At the ML-r2SCAN+rVV10 level, a Pm-3m TbZn (110)/I-4 Ni3P (100) junction, lattice match 2 shows a CPD of -1.2 eV.
According to ML-r2SCAN+rVV10, a P6_3/mmc Ti (0001)/P6_3/mmc Er (0001) junction has a CPD of 1.3 eV.
At the ML-r2SCAN+rVV10 level, a Pnma SrRuO3 (010)/Pmmn Ag3Sn (100) junction shows a CPD of 0.1 eV.
At the ML-r2SCAN+rVV10 level, a P6_3/mmc WB2 (0001)/Fm-3m VH2 (111) junction shows a CPD of 0.4 eV.
At the ML-r2SCAN+rVV10 level, an Im-3m Li (110)/Pm-3m MgAu (100) junction, lattice match 4 shows a CPD of -1.4 eV.
At the ML-r2SCAN+rVV10 level, a Pm-3n Nb3Ge (110)/I4/mmm TiH2 (101) junction shows a CPD of -0.4 eV.
At the ML-r2SCAN+rVV10 level, an Im-3m Na (110)/Fm-3m NbN (100) junction shows a CPD of -0.2 eV.
At the ML-r2SCAN+rVV10 level, Pnma Ni2Si(001) on R-3c LaCuO3(01-12) shows a CPD of -1.4 eV.